Task: estimate the ML-DFT-r2SCAN result for the Ta-Ru compound TaRu₅ in P6̄2m.
Answer: ρ(300 K) 30.7 μΩ-cm

Task: estimate the ML-DFT-r2SCAN result for zirconium gallium carbide (Zr₄GaC₂) in Cmcm.
Answer: ρ(300 K) 38.7 μΩ-cm

Task: estimate the ML-DFT-r2SCAN result for platinum silicide (Pt₃Si₄) in R3̄m.
Answer: ρ(300 K) 16.8 μΩ-cm

Task: estimate the ML-DFT-r2SCAN result for lanthanum yttrium tantalum boride (La₃Y₂Ta₁₀B₃₀) in I4/mmm.
Answer: ρ(300 K) 16.1 μΩ-cm

Task: estimate the ML-DFT-PBEsol result for Pd3Te in Cmcm.
Answer: ρ(300 K) 23.0 μΩ-cm

Task: estimate the ML-DFT-PBEsol result for Ge₃Pt in I4/mmm.
Answer: ρ(300 K) 26.6 μΩ-cm

Q: What does ML-DFT-r2SCAN give for the Ir-Fe compound IrFe₁₃ in Fm3̄c?
A: The ρ(300 K) is 17.7 μΩ-cm.

Q: What does ML-DFT-PBEsol give for the Zr-Ir-Al compound Zr₂IrAl₈ in P4/mmm?
A: The ρ(300 K) is 15.1 μΩ-cm.